Machine-learning estimates, not calculations

crystal, system, theory, remark, -2/-3 level relative to the VBM [eV]
alpha-GaN, Cu_Ga-F_i complex, surrogate HSE06, shallow levels aren't counted, 2.47